Task: estimate the ML-r2SCANh result for TaBiSrO5 (Pbca) (remark: without LO-TO splitting).
Answer: top optical phonon 870 cm⁻¹

Task: estimate the ML-r2SCAN+rVV10 result for Ga5LiS8 (C2) (remark: without LO-TO splitting).
Answer: top optical phonon 427 cm⁻¹

Q: What does ML-r2SCAN0 give for SnZn8Ag16Si7O32 (P1) (remark: without LO-TO splitting)?
A: The top optical phonon is 978 cm⁻¹.

Q: What does ML-r2SCAN+D4 give for ZrO4Se (P2_1/m) (remark: without LO-TO splitting)?
A: The top optical phonon is 906 cm⁻¹.

Q: What does ML-r2SCAN+U give for NiLaF6 (P-1) (remark: without LO-TO splitting)?
A: The top optical phonon is 592 cm⁻¹.

Task: estimate the ML-r2SCAN+rVV10 result for BiAg2SbS4 (R-3) (remark: without LO-TO splitting).
Answer: top optical phonon 265 cm⁻¹

Q: What does ML-r2SCAN give for Al7ScO12 (R3) (remark: without LO-TO splitting)?
A: The top optical phonon is 797 cm⁻¹.

Task: estimate the ML-r2SCAN result for SrGe2O5 (P-1) (remark: without LO-TO splitting).
Answer: top optical phonon 866 cm⁻¹

Q: What does ML-r2SCAN+rVV10 give for C2H5KN3O3AsS2 (P-1) (remark: without LO-TO splitting)?
A: The top optical phonon is 3692 cm⁻¹.

Task: estimate the ML-r2SCAN+rVV10 result for Sc2Ca3GeTe7 (Fddd) (remark: without LO-TO splitting).
Answer: top optical phonon 239 cm⁻¹

Q: What does ML-r2SCAN give for TiZn2Si3SnN8 (Cm) (remark: without LO-TO splitting)?
A: The top optical phonon is 919 cm⁻¹.

Q: What does ML-r2SCAN give for Zr3Ba8Sb4O24 (P1) (remark: without LO-TO splitting)?
A: The top optical phonon is 804 cm⁻¹.

Q: What does ML-r2SCAN+rVV10 give for CdGe2H3PO3·H2O (Pmn2_1) (remark: without LO-TO splitting)?
A: The top optical phonon is 3159 cm⁻¹.

Q: What does ML-r2SCAN give for Ni3MnHf2 (P6_3/mmc) (remark: without LO-TO splitting)?
A: The top optical phonon is 316 cm⁻¹.

Task: estimate the ML-r2SCAN+rVV10 result for SnSeS (P-3m1) (remark: without LO-TO splitting).
Answer: top optical phonon 311 cm⁻¹

Task: estimate the ML-PBEsol result for AlGa3Sc2N6 (P1) (remark: without LO-TO splitting).
Answer: top optical phonon 689 cm⁻¹

Q: What does ML-r2SCAN give for Ag2HfP2O8 (P-3) (remark: without LO-TO splitting)?
A: The top optical phonon is 1189 cm⁻¹.

Q: What does ML-r2SCAN give for OsGdNa2O6 (C2/m) (remark: without LO-TO splitting)?
A: The top optical phonon is 820 cm⁻¹.

Q: What does ML-r2SCAN+U give for Fe2Ti2RbK3O8 (P-1) (remark: without LO-TO splitting)?
A: The top optical phonon is 809 cm⁻¹.

Task: estimate the ML-r2SCAN result for Ag5S3 (C2) (remark: without LO-TO splitting).
Answer: top optical phonon 320 cm⁻¹

Task: estimate the ML-r2SCAN+rVV10 result for Sn3MgCa2Se6 (C2/m) (remark: without LO-TO splitting).
Answer: top optical phonon 230 cm⁻¹

Task: estimate the ML-r2SCAN+rVV10 result for CrZn2Se6 (C2/m) (remark: without LO-TO splitting).
Answer: top optical phonon 271 cm⁻¹

Task: estimate the ML-r2SCAN result for Nb9Sr6O2S22 (R-3) (remark: without LO-TO splitting).
Answer: top optical phonon 569 cm⁻¹

Task: estimate the ML-r2SCANh result for LiAlSi2AsS4 (R3m) (remark: without LO-TO splitting).
Answer: top optical phonon 587 cm⁻¹

Task: estimate the ML-r2SCAN+rVV10 result for Tb2O3 (P3121) (remark: without LO-TO splitting).
Answer: top optical phonon 618 cm⁻¹

Task: estimate the ML-r2SCAN+rVV10 result for CdGe7Te8W3S7 (R3m) (remark: without LO-TO splitting).
Answer: top optical phonon 368 cm⁻¹

Task: estimate the ML-HSE06 result for MgMo2O7 (magnesium dimolybdate) (P2_1) (remark: without LO-TO splitting).
Answer: top optical phonon 1038 cm⁻¹

Q: What does ML-r2SCAN give for Sc3Hf2PrS10 (Pnma) (remark: without LO-TO splitting)?
A: The top optical phonon is 390 cm⁻¹.

Task: estimate the ML-r2SCAN result for SrCaC2O6 (C2/c) (remark: without LO-TO splitting).
Answer: top optical phonon 1500 cm⁻¹

Q: What does ML-r2SCAN+U give for ZnMg2Cl6 (P4_2/mnm) (remark: without LO-TO splitting)?
A: The top optical phonon is 349 cm⁻¹.

Q: What does ML-r2SCAN give for Li5BiO (P21) (remark: without LO-TO splitting)?
A: The top optical phonon is 585 cm⁻¹.

Task: estimate the ML-r2SCAN+rVV10 result for Cu2InSc4Ge2Te8Se (P-1) (remark: without LO-TO splitting).
Answer: top optical phonon 242 cm⁻¹